ML estimates for real and hypothetical materials

Q: What does ML-r²SCAN give for Sr17CaHfNb2Mo (space group Fm-3m)?
A: The real part ε1 of the complex permittivity for 633 nm light is -7.

Q: What does ML-r²SCAN give for CaMg5Ni2 (space group Immm)?
A: The real part ε1 of the complex permittivity for 633 nm light is -11.

Task: estimate the ML-r²SCAN result for Mg2Ti3Al3Ge4F12 (space group P-4m2).
Answer: real part ε1 of the complex permittivity for 633 nm light 6

Task: estimate the ML-r²SCAN result for Nb4Zn (space group I4/mmm).
Answer: real part ε1 of the complex permittivity for 633 nm light -6

Task: estimate the ML-r²SCAN result for Sr2Ag3GaIn4 (space group P-4m2).
Answer: real part ε1 of the complex permittivity for 633 nm light -12

Q: What does ML-r²SCAN give for CaScCu2 (space group Amm2)?
A: The real part ε1 of the complex permittivity for 633 nm light is -9.

Q: What does ML-r²SCAN give for Ca2GaHf2 (space group C2/m)?
A: The real part ε1 of the complex permittivity for 633 nm light is -1.

Q: What does ML-r²SCAN give for AgSc6S4 (space group R-3c)?
A: The real part ε1 of the complex permittivity for 633 nm light is -5.

Task: estimate the ML-r²SCAN result for Rh2Pd2Pt3 (space group P-31m).
Answer: real part ε1 of the complex permittivity for 633 nm light -25

Task: estimate the ML-r²SCAN result for MnNi6As (space group P4/mmm).
Answer: real part ε1 of the complex permittivity for 633 nm light -7

Q: What does ML-r²SCAN give for Hf3Zr15Mo2C20 (space group P1)?
A: The real part ε1 of the complex permittivity for 633 nm light is 5.

Q: What does ML-r²SCAN give for Mg7Ti2Nb29Al5Rh35 (space group P4/mmm)?
A: The real part ε1 of the complex permittivity for 633 nm light is 1.

Task: estimate the ML-r²SCAN result for Ba6Y3Zn6InAu6 (space group P2/m).
Answer: real part ε1 of the complex permittivity for 633 nm light -7

Q: What does ML-r²SCAN give for Sc3Pd2Co4 (space group C2/m)?
A: The real part ε1 of the complex permittivity for 633 nm light is 0.

Q: What does ML-r²SCAN give for LaMg2Sn (space group P4/mmm)?
A: The real part ε1 of the complex permittivity for 633 nm light is -3.

Task: estimate the ML-r²SCAN+rVV10 result for La4Y3Ho2P9 (space group C2/m).
Answer: real part ε1 of the complex permittivity for 633 nm light 8

Q: What does ML-r²SCAN give for Ni30OsSi9 (space group C2/m)?
A: The real part ε1 of the complex permittivity for 633 nm light is -10.

Task: estimate the ML-r²SCAN result for NaZn5Cu15Ag (space group P2).
Answer: real part ε1 of the complex permittivity for 633 nm light -17

Task: estimate the ML-r²SCAN result for Pd7O (space group Fm-3m).
Answer: real part ε1 of the complex permittivity for 633 nm light -11

Q: What does ML-r²SCAN give for La2Ru (space group Pnma)?
A: The real part ε1 of the complex permittivity for 633 nm light is 6.

Task: estimate the ML-r²SCAN result for Mg2PdMn (space group P4/mmm).
Answer: real part ε1 of the complex permittivity for 633 nm light -10

Task: estimate the ML-r²SCAN result for ZrPd4In3 (space group P4/mmm).
Answer: real part ε1 of the complex permittivity for 633 nm light 1

Task: estimate the ML-r²SCAN result for Lu2C (space group Fd-3m).
Answer: real part ε1 of the complex permittivity for 633 nm light 4

Q: What does ML-r²SCAN give for La2Ir4ZnSb3 (space group P-4m2)?
A: The real part ε1 of the complex permittivity for 633 nm light is 5.